Task: estimate the ML-DFT-HSE06 result for Sm4Zr3O12 (P-1, no. 2).
Answer: formation enthalpy -3.65 eV atom⁻¹

Task: estimate the ML-r2SCAN+D3 result for amorphous silicon-arsenic-antimony-selenium (16 at.% Si, 36 at.% As, 10 at.% Sb and 38 at.% Se) (remark: a learned potential made the glass).
Answer: energy of formation per atom -0.11 eV atom⁻¹

Task: estimate the ML-r2SCAN+U result for Gd3MoO6 (R-3, no. 148) (remark: without LO-TO splitting).
Answer: highest optical phonon frequency at Γ 620 cm^-1

Task: estimate the ML-r2SCAN+rVV10 result for Sm3Mg3SeI3O5 (P4/nmm) (remark: 4f levels left out).
Answer: predicted band-gap energy 3.27 eV

Q: What does ML-DFT-r2SCAN give for Nb2Si3As (Pma2)?
A: The plasma energy ħω_p is 3.07 eV.

Task: estimate the ML-r2SCAN+rVV10 with HSE06 band edges result for orthorhombic barium iodide (001)/monoclinic zirconia (11-1).
Answer: valence band step from ZrO2 to BaI2 1.71 eV

Q: What does ML-DFT-HSE06 give for BiCu4O3 (Cc, no. 9)?
A: The predicted band-gap energy is 0.58 eV.

Q: What does ML-DFT-r2SCAN give for a VPt/a-HfO2 gate stack (remark: a learned potential made the glass; this method failed a lab check)?
A: The effective metal work function is 4.19 eV.

Task: estimate the ML-r2SCAN with HSE06's shift result for amorphous Ta19Si39Se42 (remark: a learned potential made the glass; this method failed a lab check).
Answer: predicted optical band gap E_g from the Tauc plot 1.74 eV

Task: estimate the ML-DFT-r2SCAN result for InGeNbO6 (P4_2nm, no. 102) (absolute temperature 300 K).
Answer: monoisotopic lattice thermal conductivity 10.7 W/(m K)

Task: estimate the ML-DFT-HSE06 result for a V_N center in CaC2O2N2 (R3c, no. 161) (remark: further charges may be stable).
Answer: trap level E_t − E_v (+1/0) 3.05 eV

Q: What does ML-DFT-HSE06 give for a N_O center in scheelite-type CaSeO4 (remark: further charges may be stable)?
A: The trap level E_t − E_v (0/−1) is 2.96 eV.

Q: What does ML-DFT-HSE06 give for Cr12Ga3BC5 (P4/mmm)?
A: The predicted band-gap energy is 0.00 eV.

Task: estimate the ML-r2SCAN+rVV10 with HSE06 band edges result for a nickel (100) contact to ML α-In2Se3 (tetrahedral indium down) (remark: this method failed a lab check).
Answer: n-type Schottky barrier 0.23 eV

Q: What does an ML model of the study of a defect (r2SCAN+rVV10, against HSE06's band edges) give for a H_i center in GaAsSe (P3m1, no. 156) (remark: further charges may be stable)?
A: The mid-gap defect formation energy in the most favourable chemical-potential limit is 1.33 eV.

Q: What does ML-r2SCAN with HSE06 band edges give for NbIr3 on top of aluminum phosphide (001) (remark: this method failed a lab check)?
A: The n-type Schottky barrier is 0.68 eV.